Compound & Space group & Case & Theory & Remark & Result \\
\hline
LaIn$_3$O$_6$ & Ia$\bar{3}$ & T = 300 K & ML-r2SCAN & - & k$_L$ (no isotope scattering) 6.2 W/m-K \\
monolayer PtS$_2$ supported on Ta (100) & - & - & ML-r2SCAN+rVV10 with HSE06 band edges & this method failed a lab check & n-type barrier height 2.07 eV \\
NaGaTe2 & I-42d & - & ML-HSE06 & - & optical dielectric constant 5.91 \\
Fe$_4$W$_2$O$_9$ & Cc & (110) surface & ML-r2SCAN & - & surface energy γ 0.90 J/m² \\
crystalline La$_3$TaN$_4$ gate on a-Al$_2$O$_3$, interfacial oxygen 4.5 nm⁻² & - & - & ML-r2SCAN & a learned potential made the glass & work of separation W$_{sep}$ without relaxation 3.48 J/m² \\
KEuCu$_2$F$_8$ & I422 & - & ML-r2SCAN & - & formation energy -2.80 eV atom⁻¹ \\
Li$_3$V$_3$TeO$_{12}$ & P1 & - & ML-r2SCAN & - & bulk modulus 60 GPa \\
BaZr0.5Sn0.5O3/LaYO3 on KTa0.75Nb0.25O3(001) & - & - & an ML model of a dielectric-dependent hybrid + SOC & this method failed a lab check & E$_v$(BaZr$_{0.5}$Sn$_{0.5}$O$_3$) - E$_v$(LaYO$_3$) -0.53 eV \\
cubic InP (100) with a tetragonal MgAs$_4$ (100) overlayer & - & - & ML-r2SCAN+rVV10 with HSE06 band edges & - & E$_v$(MgAs$_4$) - E$_v$(InP) 0.22 eV \\
Sn$_3$Ga gate on a-HfO$_2$, interfacial oxygen 2 nm⁻² & - & - & ML-r2SCAN & a learned potential made the glass; this method failed a lab check & WF_eff 4.49 eV \\
zirconium lead tellurium lanthanum oxide glass (Pb/(Zr+Pb+Te+La) = 0.24, Te/(Zr+Pb+Te+La) = 0.23, La/(Zr+Pb+Te+La) = 0.23) & - & - & ML-r2SCAN+rVV10 & a learned potential made the glass & density 6.16 g/cc \\
CaCo$_2$O$_5$ & C2 & - & ML-r2SCAN+U and HSE06 & - & static dielectric constant 12.0 \\
Nd$_6$H$_8$S$_5$ & R$\bar{3}$m & - & ML-r2SCAN+rVV10 & - & bulk modulus 85 GPa \\
Sc-doped Pt at 900 K & - & - & ML-r2SCAN & - & Gibbs energy of GB segregation -0.11 eV \\
Ni$_5$Zn$_3$Ga$_2$ & C2/m & (20$\bar{1}$) surface & ML-r2SCAN & - & work function φ 4.62 eV \\
LaScIn$_4$Te$_7$S & P4/nmm & - & ML-HSE06 & - & estimated energy gap 0.00 eV \\